Estimated by a model fitted to DFT

At the ML-predicted HSE level, a complex of substitutional antimony on the carbon site and substitutional vanadium on the carbon site in 3C-SiC (F4̄3m, cubic) shows a binding energy (positive if they attract) (Sb_C(+1) + vanadium_C(0) + e⁻ → Sb_C–vanadium_C(0)) of 0.19 eV.

At the ML-HSE level, a complex of carbon in an interstitial position and lithium in an interstitial position in AlN shows a binding energy (positive if they attract) (C_i(+2) + Li_i(+1) → C_i–Li_i(+3)) of -0.66 eV.